the Ta(110)/B-type pentoxide-type Nb2O5(111) interface was studied in ML-r2SCAN+rVV10 with HSE06 band edges, where its n-type SBH equals 0.27 eV. Within ML-r2SCAN+rVV10 with HSE06 band edges, the Ga(010)/K-terminated cubic perovskite-type KMgF3(001) interface is found to have an n-type SBH of 5.61 eV. Within ML-r2SCAN+rVV10 with HSE06 band edges, Ru(0001) on ZnWO4(010) (wolframite structure) is found to have an n-type SBH of 0.58 eV. Within ML-r2SCAN+rVV10 with HSE06 band edges, the Ir(001)/rock salt-type LiF(110) interface is found to have an n-type SBH of 6.36 eV. the Hf(0001)/rhombohedral trifluoride-type AlF3(10−10) interface was studied in ML-r2SCAN+rVV10 with HSE06 band edges, where its n-type SBH equals 3.18 eV. the Pt(111)/rutile-type SnO2(100) interface was studied in ML-r2SCAN+rVV10 with HSE06 band edges, where its n-type SBH equals 0.27 eV. Al(111) on ZnTiO3(0001) (ilmenite structure) was studied in ML-r2SCAN+rVV10 with HSE06 band edges, where its n-type SBH equals 0.95 eV. Within ML-r2SCAN+rVV10 with HSE06 band edges, the Ir(111)/wurtzite-type BeO(11−20) interface is found to have an n-type SBH of 5.76 eV. AgMg(110) on Sb2O3(100) (valentinite structure) was studied in ML-r2SCAN+rVV10 with HSE06 band edges, where its n-type SBH equals 0.79 eV. the V(110)/X1 oxyorthosilicate-type La2SiO5(−101) interface was studied in ML-r2SCAN+rVV10 with HSE06 band edges, where its n-type SBH equals 1.86 eV. Within ML-r2SCAN+rVV10 with HSE06 band edges, the Rh(001)/TiO2-terminated cubic perovskite-type BaTiO3(001) interface is found to have an n-type SBH of 0.39 eV. Ga(010) on LaScO3(010) (orthorhombic perovskite structure) was studied in ML-r2SCAN+rVV10 with HSE06 band edges, where its n-type SBH equals 2.60 eV. Within ML-r2SCAN+rVV10 with HSE06 band edges, the TiAl(101)/Ca-terminated orthorhombic perovskite-type CaSnO3(010) interface is found to have an n-type SBH of -0.05 eV. the Li(110)/Al2O3(01−12) (corundum type) interface was studied in ML-r2SCAN+rVV10 with HSE06 band edges, where its n-type SBH equals 2.82 eV. Within ML-r2SCAN+rVV10 with HSE06 band edges, the V(110)/SiO2(001) (α-cristobalite type) interface is found to have an n-type SBH of 2.88 eV. Zn(0001) on KCl(110) (rock salt structure) was studied in ML-r2SCAN+rVV10 with HSE06 band edges, where its n-type SBH equals 2.80 eV. Within ML-r2SCAN+rVV10 with HSE06 band edges, the Ga(010)/spinel-type MgGa2O4(001) interface is found to have an n-type SBH of 1.66 eV. the Mg(0001)/lithium metasilicate-type Li2SiO3(100) interface was studied in ML-r2SCAN+rVV10 with HSE06 band edges, where its n-type SBH equals 2.47 eV. Within ML-r2SCAN+rVV10 with HSE06 band edges, Fe(110) on MgSiN2(010) (β-NaFeO2 structure) is found to have an n-type SBH of 2.69 eV. La(001) on KCl(001) (rock salt structure) was studied in ML-r2SCAN+rVV10 with HSE06 band edges, where its n-type SBH equals 1.15 eV. Within ML-r2SCAN+rVV10 with HSE06 band edges, Mo(110) on YPO4(100) (zircon structure) is found to have an n-type SBH of 3.29 eV. Within ML-r2SCAN+rVV10 with HSE06 band edges, the Ti(0001)/rock salt-type CaO(001) interface is found to have an n-type SBH of 1.04 eV. the Mo(110)/bismite-type Bi2O3(−101) interface was studied in ML-r2SCAN+rVV10 with HSE06 band edges, where its n-type SBH equals 1.19 eV. Within ML-r2SCAN+rVV10 with HSE06 band edges, the Ir(001)/wolframite-type ZnWO4(010) interface is found to have an n-type SBH of 0.86 eV.